Estimates from a network trained on simulations (not calculations).

According to ML-r2SCAN+rVV10, amorphous Si0.72K0.28OxNy (N/(N+O) = 0.64) (remark: a learned potential made the glass) has a formation energy E_f of -1.65 eV/atom.

According to ML-r²SCAN, amorphous B37Ta8Ti55 (remark: a learned potential made the glass) has a formation energy E_f of -0.35 eV/atom.

According to ML-r2SCAN+rVV10, amorphous Y0.62P0.19Al0.19O1.69 (remark: a learned potential made the glass) has a formation energy E_f of -3.52 eV/atom.

At the ML-r2SCAN+rVV10 level, amorphous Sc0.55Ge0.25Ta0.2O1.825 (remark: a learned potential made the glass) shows a formation energy E_f of -3.08 eV/atom.